| compound | space group | theory | Young's modulus [GPa] |
|---|---|---|---|
| orthorhombic MnRu6Ti5 | Pmna | ML-r²SCAN | 284 |
| hexagonal CuO2W | P63/mmc | ML-r²SCAN | 119 |
| Mg3Zn3MnO8 | R-3m | ML-r2SCAN+U | 231 |
| monoclinic Li7NaSn8Te8 | C2/m | ML-r²SCAN | 41 |
| Sr3Y6Fe2Cu2O16 | P-1 | ML-r2SCAN+rVV10 | 143 |
| Sc2PdSi | Fm-3m | ML-r²SCAN | 103 |
| orthorhombic In4IrPdY2 | Amm2 | ML-r²SCAN | 98 |
| orthorhombic Ga5Ir4Pt2Sc2Ti5 | Pmmm | ML-r²SCAN | 211 |